Machine-learning estimates, not calculations

formula & case & functional & remark & transition level above valence band (-1/-2) [eV] \\
\hline
baddeleyite-type HfO$_{2}$ & tantalum–phosphorus defect pair (Ta$_\text{Hf}$–P$_\text{O}$) & ML-estimated hybrid DFT (HSE06) & shallow levels aren't counted & 5.29 \\